# Properties predicted by machine learning for possibly hypothetical materials

ML-r2SCAN meta-GGA run on Be1 Ni3 Ru2 Tb2 [No. 38], neutral terbium vacancy, Tb-rich finished: formation energy = 3.92 eV